Learned estimates of DFT results (not simulated directly)

We ran ML-DFT (r2SCAN) on amorphous Fe92Ta8 (remark: a learned potential made the glass) and found that its formation energy E_f is 0.1 eV/atom.